# Predictions of a model fitted to DFT for real and hypothetical materials (not first-principles results)

We ran ML-r2SCAN+rVV10 on the cesium cadmium telluride Cs₃CdTe₃ [C2/m] (remark: without LO-TO splitting) and found that its top zone-centre optical mode is 176 cm-1.